| formula | method | remark | result |
|---|---|---|---|
| amorphous Al0.6Ge0.4O1.7 on GaN | ML-r2SCAN with hybrid band edges | a learned potential made the glass; this method failed a lab check | conduction band offset (CBO, Al0.6Ge0.4O1.7 relative to GaN) 1.9 eV |
| interface between amorphous Hf0.8Sr0.2O1.8 and 4H-SiC | ML-r2SCAN with hybrid band edges | a learned potential made the glass; this method failed a lab check | conduction band offset (CBO, Hf0.8Sr0.2O1.8 relative to 4H-SiC) 0.7 eV |
| interface between amorphous Ta0.6Ge0.4O2.3 and 1L molybdenum diselenide | ML-r2SCAN with hybrid band edges | a learned potential made the glass; this method failed a lab check | conduction band offset (CBO, Ta0.6Ge0.4O2.3 relative to MoSe2) 0.8 eV |
| interface between amorphous Lu0.6Ta0.4O1.9 and 1L molybdenum disulfide | ML-r2SCAN with hybrid band edges | a learned potential made the glass; this method failed a lab check | conduction band offset (CBO, Lu0.6Ta0.4O1.9 relative to MoS2) 2.4 eV |
| interface between amorphous Hf0.6In0.4O1.8 and 1L tungsten diselenide | ML-r2SCAN with hybrid band edges | a learned potential made the glass; this method failed a lab check | conduction band offset (CBO, Hf0.6In0.4O1.8 relative to WSe2) 0.1 eV |
| interface between amorphous Zr0.9Ta0.1O2.05 and silicon | ML-r2SCAN with hybrid band edges | a learned potential made the glass; this method failed a lab check | conduction band offset (CBO, Zr0.9Ta0.1O2.05 relative to Si) 1.0 eV |
| interface between amorphous Sm0.8Al0.2O1.5 and gallium nitride | ML-r2SCAN with hybrid band edges | a learned potential made the glass; this method failed a lab check; 4f levels left out | conduction band offset (CBO, Sm0.8Al0.2O1.5 relative to GaN) 1.5 eV |
| interface between amorphous Zr0.9Hf0.1O1.95 and gallium nitride | ML-r2SCAN with hybrid band edges | a learned potential made the glass; this method failed a lab check | conduction band offset (CBO, Zr0.9Hf0.1O1.95 relative to GaN) 1.3 eV |